| formula | symmetry | case | theory | antisite pair formation energy (nearby sites) [eV] |
|---|---|---|---|---|
| CrV(PO4)N | C2 | P and V on each other's sites, charge: 0 | ML-r²SCAN | 3.49 |